Source of all values: a machine-learned model estimating the named method's output, not calculations or measurements. Some random noise has been added.

What does surrogate HSE06 give for the defect-defect binding energy of substitutional Li on the Si site and substitutional Na on the Si site side by side in silicon (remark: all defects neutral)? 2.65 eV.
For an extra Mn atom between lattice sites with an interstitial Au atom as its nearest neighbour in SiGe (F-43m) (remark: all defects neutral), surrogate HSE06 gives the pairwise binding energy as 1.17 eV.
For the vacancy-centred S2Ga2V cluster in Ge (Fd-3m), we find the surrogate HSE06 overall cluster binding energy (all species neutral, positive when more stable than the fully separated parts) to be 5.61 eV.
The short answer is that the surrogate HSE06 defect-pair binding energy (all species neutral, positive for attraction) for the Pd-on-Ge substitution adjacent to a single Bi atom replacing Si in SiGe is about 1.63 eV.
Property: interstitial trapping energy (energy before capture minus energy after, neutral charge states throughout); system: an interstitial Pt atom attached to a vacancy whose nearest neighbours include four Ge in Si (Fd-3m); surrogate HSE06 value: 4.3 eV.
What does surrogate HSE06 give for the neutral-interstitial binding energy of the vacancy-centred Sn3V cluster in Ge with one Ta atom in an interstitial position attached? 2.4 eV.
